Estimates, from a fitted model

# ML-estimated heat of formation [eV per atom]; ML-estimated Hill shear modulus [GPa]
MnSn3 = -0.06 29.6
BiNi3 = -0.02 46.7
Li15P4 = -0.69 32.2
Ca3Sb6Si4O26 = -2.40 60
AlB4 = -0.07 132
CsCuSe = -0.83 12.4
AgAs2 = 0.01 23.5
S7Cr6 = -0.87 26.8
CdH8Cl2O4 = -1.08 11.0
rhombohedral NiHO2 (R-3m) = -1.08 47.5
Cu2NF = -0.31 23.1
Ga3Si = -0.05 35.5
Al0.252Ga0.108Fe2.41O4 = -1.88 71
LiDy2Hf2AsO10 = -3.26 67
NbO4 = -1.84 22.8
Li2S5 = -0.64 11.4